To the reader: each result here is what a machine-learned model estimates the named functional would give, not a calculation or measurement. Some random noise has been added.

The ML-r2SCAN result for the relaxed interfacial work of separation of α-cristobalite-type SiO2(001) coated with Ag(111), with C at 11.8 atoms per nm² at the boundary (remark: not checked against measurements) is 0.1 J/m².
For a system consisting of In(101) in contact with YF3(111) (β-YF3 structure) across an interface containing 5.0e14 H atoms per square centimetre (remark: not checked against measurements), the ML-r2SCAN relaxed work of separation (cost per unit area of detaching the film, with the impurity on the more favourable face) is 0.2 J/m2.
For a layer of Pd(111) on a substrate of ZnWO4(010) (wolframite structure) with F at an areal density of 2.2 nm^-2 sandwiched between them (remark: not checked against measurements), ML-r2SCAN gives the relaxed adhesion energy (work per area to split the interface, minimized over which surface keeps the impurity) as 0.5 J/m².
Our ML-r2SCAN+rVV10 estimate of the relaxed separation energy per unit area for the Sb(0001)-on-Hf-ended aluminium diboride-type HfB2(0001) interface carrying 8.8e14 H atoms per square centimetre (remark: this method has passed no lab check, and failed one on pairs that react) is about 1.0 J/m2.
The value we adopt for the ML-r2SCAN+rVV10 relaxed adhesion energy (work per area to split the interface, minimized over which surface keeps the impurity) of Sr(111) on Ta2C(01-11) (anti-CdI2 structure) with 8.6 atoms/nm² of Cr between them (remark: this method has passed no lab check, and failed one on pairs that react) is 2.14 J/m².
The entry for an interface holding Cl impurities at 1.2e15 cm⁻² between Re(0001) and Ta-ended Ta2B(001) (CuAl2 structure) (remark: not checked against measurements) records the ML-r2SCAN relaxed interfacial work of separation as 0.31 J/m2.
For matlockite-type BiOCl(001) coated with Ru(0001), with 7.9 atoms of C per square nanometre at the boundary (remark: this method failed a lab check: a work of adhesion's change between two substrates), we find the ML-r2SCAN+rVV10 work of adhesion (energy per area to part the interface into relaxed surfaces, leaving the impurity where the energy is lower) to be about 0.4 J/m².
The relaxed film-substrate work of separation obtained with ML-r2SCAN+rVV10 for Ir(111)/LaPO4(001) (monazite structure) with 3.3e14 atoms/cm² of O between film and substrate (remark: this method failed a lab check: a work of adhesion's change between two substrates) is 1.1 J/m².
For K(110) on Ta-ended TaN(0001) (tungsten carbide structure) with 6.7e14 atoms/cm² of O trapped beneath the film (remark: this method has passed no lab check, and failed one on pairs that react), the ML-r2SCAN+rVV10 work of separation (relaxed separated slabs minus the joined interface, per unit area, with the impurity on its preferred side) is 1.1 J/m².
The relaxed work of separation (cost per unit area of detaching the film, with the impurity on the more favourable face) that ML-r2SCAN assigns to CoAl(110) in contact with baddeleyite-type ZrO2(-111) across an interface containing H at 0.54 monolayer coverage (remark: not checked against measurements) is 0.4 J/m2.
For reference, the ML-r2SCAN relaxed work of separation (impurity left on the energetically preferred surface) for Ru(0001) on La2SiO5(-101) (X1 oxyorthosilicate structure) with an amount of S equivalent to 0.82 ML between them (remark: not checked against measurements) is about 0.0 J/m².
Property: relaxed adhesion energy (work per area to split the interface, minimized over which surface keeps the impurity); system: the V(110)-on-TiO2(100) (rutile structure) interface carrying 11.1 Si atoms per square nanometre (remark: not checked against measurements); ML-r2SCAN value: 1.15 J/m².
The film-substrate work of separation (including relaxation, with the impurity remaining on the surface where it is more stable) that ML-r2SCAN assigns to an overlayer of Ru(0001) on rock salt-type MgO(001) with 1.4e15 H atoms per square centimetre at the buried interface (remark: not checked against measurements) is 0.3 J/m2.
For In(101) deposited over 2.6 atoms of C per square nanometre on Ti5Si3(10-10) (Mn5Si3 structure) (remark: not checked against measurements), ML-r2SCAN gives the relaxed work of separation (cost per unit area of detaching the film, with the impurity on the more favourable face) as 1.5 J/m².
With exchange and correlation described by ML-r2SCAN+rVV10, the separation energy per unit area (after relaxation, impurity kept on the side that minimizes the energy) for a layer of Ag(001) on a substrate of IrO2(101) (rutile structure) with H at an areal density of 12.2 nm^-2 sandwiched between them (remark: this method has passed no lab check, and failed one on pairs that react) is 0.62 J/m2.
Using ML-r2SCAN+rVV10, we find that the work of separation (relaxed separated slabs minus the joined interface, per unit area, with the impurity on its preferred side) for Pd(111) on CaO(110) (rock salt structure) with 13.2 atoms/nm² of C between them (remark: this method failed a lab check: a work of adhesion's change between two substrates) is 2.0 J/m².
ML-r2SCAN predicts the work of separation (relaxed separated slabs minus the joined interface, per unit area, with the impurity on its preferred side) for a layer of Ni(111) on a substrate of N-ended TaN(11-21) (ε-TaN structure) with 8.6 C atoms per square nanometre sandwiched between them (remark: not checked against measurements) to be 2.47 J/m².
If you need the work of separation (relaxed separated slabs minus the joined interface, per unit area, with the impurity on its preferred side) for the CuAu(101)/V2C(110) (ζ-Fe2N structure) junction incorporating 1.2e15 atoms/cm² of S (remark: this method has passed no lab check, and failed one on pairs that react), ML-r2SCAN+rVV10 gives 1.3 J/m2.
